{"formula": "glassy 49.5B₂O₃-29Ga₂O₃-8.4In₂O₃-13.1ZrO₂ (mol%)", "xc": "ML-r2SCAN+rVV10", "remark": "a learned potential made the glass", "Young's modulus of elasticity [GPa]": 74}
{"formula": "Sn₄Ga₄In₁₂Zr₃", "sg": "P3̄m1", "xc": "ML-DFT (r2SCAN)", "plasma energy [eV]": 4.29}
{"formula": "InSc₃O₆", "sg": "P1̄", "xc": "ML-DFT (r2SCAN)", "isotopically pure average lattice thermal conductivity at 300 K (r2SCAN, BTE) [W/mK]": 9.2}
{"formula": "LaPd₅/Si(001) Schottky junction, with segregated Ga", "xc": "ML-r2SCAN with HSE06 band edges", "remark": "this method failed a lab check", "n-SBH [eV]": 0.60}
{"formula": "glassy 47HfO₂-47PbO-6TiO₂ (mol%)", "xc": "ML-r2SCAN with HSE06's shift", "remark": "a learned potential made the glass; this method failed a lab check", "predicted optical band gap Eg from the Tauc plot [eV]": 3.27}
{"formula": "Cu₂SiS₃", "sg": "Cc", "case": "point defect Al_Si", "xc": "ML-r2SCAN with HSE06 band edges", "remark": "further charges may be stable", "(0/-1) CTL above the VBM [eV]": 0.12}
{"formula": "β-In₀.₅Al₀.₅GaO₃/β-Al₀.₂₅In₀.₂₅Ga₁.₅O₃ heterojunction grown on β-In₀.₂₅Ga₁.₇₅O₃(001)", "xc": "an ML model of a dielectric-dependent hybrid+SOC", "remark": "this method failed a lab check", "band offset CBM(β-Al₀.₂₅In₀.₂₅Ga₁.₅O₃) − CBM(β-Al₀.₅In₀.₅GaO₃) [eV]": -0.01}
{"formula": "CdAlSbTe", "sg": "R3m", "case": "Mg on Cd's site, in the growth that favours it most", "xc": "ML-r2SCAN+rVV10 with HSE06 band edges", "remark": "further charges may be stable", "E_form (EF at midgap) [eV]": 0.20}